Estimated by a model fitted to DFT

Y3Al5O12 (Ia-3d), W interstitial [0], garnet by surrogate HSE06 => long-range migration barrier 1.3 eV
alpha-quartz SiO2 (P3221), Li_Si substitutional defect next to Zn on the Si sublattice by ML-HSE06 (remark: shallow levels aren't counted) => -2/-3 thermodynamic level (from VBM) 4.6 eV
wurtzite AlN, Fe_Al-P_N pair by ML-HSE06 (remark: shallow levels aren't counted) => transition level above valence band (+1/0) 1.52 eV
β-Si3N4, nearest-neighbour configuration of the In_Si substitutional defect and a single N vacancy by surrogate HSE06 => complex binding energy, In_Si(-1) + v_N(+1) → In_Si–v_N(0) 2.36 eV
AlAs (F-43m), mobile interstitial B carrying total charge +3, zinc-blende by estimated r2SCAN => migration barrier 0.76 eV
α-Al2O3, single Zn atom replacing Al next to one Mn atom in an interstitial position by estimated HSE06 (remark: shallow levels aren't counted) => transition level below conduction band (+2/+1) 5.87 eV
monoclinic HfO2, N in place of one O atom paired with Te at an O site by estimated HSE06 => pair binding energy for a Fermi level at the host's own trapped hole's level -3.34 eV
ZrSiO4 (I41/amd), Ti_Si substitutional defect adjacent to one Cd atom in place of a host Si atom by ML-HSE06 => pair binding energy at total charge +1 0.26 eV
4H-SiC, lithium atom at an interstitial site beside oxygen in place of one carbon atom by estimated HSE06 (remark: shallow levels aren't counted) => (+1/0) level measured from the valence band maximum 3.07 eV
β-Ga2O3, F_O substitutional defect as a nearest neighbour of Ag occupying one Ga site by estimated HSE06 => neutral-state association energy 3.8 eV
hexagonal La2O3, Ga substituting for La next to a Ga atom occupying a La site by ML-HSE06 => binding energy (positive if they attract) (Ga_La(-2) + Ga_La(0) → Ga_La–Ga_La(-2)) 0.31 eV
GaAs (F-43m), migration of interstitial S, zinc-blende, charge -2 by ML-predicted HSE06 => energy barrier for diffusion (excluding formation) 1.09 eV
BN (F-43m), W on B's site next to interstitial Fe by estimated HSE06 => energy lowering upon pairing, W_B(+2) + Fe_i(+1) → W_B–Fe_i(+3) -0.71 eV
silicon, complex of one F atom in an interstitial position and N at an interstitial site at nearest-neighbour separation by ML-HSE06 => energy gain upon F_i(+1) + N_i(-1) → F_i–N_i(0) 2.15 eV
anatase TiO2, As_Ti-Nb_Ti pair by ML-predicted HSE06 => binding energy (positive if they attract) (As_Ti(+1) + Nb_Ti(+1) → As_Ti–Nb_Ti(+2)) 0.02 eV
wurtzite GaN, complex of Mn at a Ga site and a Zn_Ga substitution by ML-HSE06 (remark: shallow levels aren't counted) => ε(0/-1) − E_V 1.33 eV
HfZrO4 (Pc), carbon replacing an oxygen atom paired with germanium at a hafnium site, an ordered alloy by ML-estimated HSE06 (remark: shallow levels aren't counted) => -2/-3 level, VBM-referenced 5.41 eV
bixbyite In2O3 (Ia-3), Hf on In's site next to Mn on In's site by ML-estimated HSE06 (remark: shallow levels aren't counted) => thermodynamic +2/+1 level above the valence band 1.1 eV
YF3, S_F with a neighbouring V_F [-2], orthorhombic by ML-r2SCAN => kinetic barrier to long-range diffusion 2.09 eV
SnO2, interstitial N atom with charge -1, rutile by estimated r2SCAN => energy barrier for diffusion (excluding formation) 1.62 eV
tetragonal SrTiO3, 1NN complex of substitutional Cu on the Ti site with one Na atom in place of a host Sr atom by ML-HSE06 => complex binding energy with E_F at the conduction band's bottom -0.24 eV
zinc-blende ZnSe, Sn(i)(+2) by ML-HSE06 => rate-limiting migration barrier 1.02 eV
rhombohedral perovskite LaAlO3, complex of P occupying one Al site and a single Ca atom replacing Al at nearest-neighbour separation by ML-HSE06 (remark: shallow levels aren't counted) => transition level below conduction band (+2/+1) 4.94 eV
monoclinic ZrO2 (P21/c), extra Mn atom between lattice sites and substitutional Ca on the Zr site on neighbouring sites by surrogate HSE06 => binding energy (positive if they attract) (Ca_Zr(-2) + Mn_i(+1) → Ca_Zr–Mn_i(-1)) 0.82 eV
cuprite Cu2O, single O vacancy next to C occupying one O site by surrogate HSE06 => energy gain upon C_O(-2) + v_O(0) → C_O–v_O(-2) 0.14 eV
orthorhombic disilicon dinitride oxide (#36), vanadium diffusing interstitially, charge state 0 by estimated r2SCAN meta-GGA => migration barrier 0.55 eV
molybdenite (MoS2) (P63/mmc), W replacing a Mo atom beside Ti at a Mo site by surrogate HSE06 => fixed-charge binding energy for Ti_Mo(-1) + W_Mo(0) → Ti_Mo–W_Mo(-1) -0.1 eV